Output of a DFT surrogate for materials that may not exist

crystal & method & remark & formation energy per atom (E$_{form}$) [eV per atom] \\
\hline
C$_{0.68}$B$_{0.2}$N$_{0.12}$ glass (ρ = 1.739 g/cm³) & ML-r²SCAN+rVV10 & a learned potential made the glass & 0.24 \\
indium aluminum strontium oxynitride glass (In$_{0.46}$Al$_{0.34}$Sr$_{0.2}$O$_{0.601}$N$_{0.533}$) & ML-r²SCAN+rVV10 & a learned potential made the glass & -1.70 \\
Sb$_{0.5}$P$_{0.29}$S$_{0.14}$Zn$_{0.07}$ glass & ML-r²SCAN+rVV10 & a learned potential made the glass & 0.02 \\
amorphous Al7Se54Te39 & ML-r²SCAN+rVV10 & a learned potential made the glass & -0.03 \\
amorphous As15Ge25S28Te32 & ML-r²SCAN+rVV10 & a learned potential made the glass & -0.05 \\
Al$_{0.55}$B$_{0.45}$ glass & ML-r2SCAN & a learned potential made the glass & 0.01 \\
amorphous Zr81Ni19 oxynitride with 50% N & ML-r²SCAN+rVV10 & a learned potential made the glass & -2.37 \\
Zr$_{0.87}$N$_{0.07}$C$_{0.06}$ glass (ρ = 1.387 g/cm³) & ML-r²SCAN+rVV10 & a learned potential made the glass & -0.16 \\
amorphous Ge11Ga64Te25 & ML-r²SCAN+rVV10 & a learned potential made the glass & -0.01 \\
Si$_{0.67}$Ca$_{0.13}$Zr$_{0.12}$Zn$_{0.08}$O$_{1.79}$ glass & ML-r²SCAN+rVV10 & a learned potential made the glass & -3.02 \\
H$_{0.34}$P$_{0.33}$Si$_{0.22}$N$_{0.11}$ glass (ρ = 1.703 g/cm³) & ML-r²SCAN+rVV10 & a learned potential made the glass & -0.15 \\
Ag$_{0.46}$S$_{0.31}$Ge$_{0.23}$ glass & ML-r²SCAN+rVV10 & a learned potential made the glass & 0.00 \\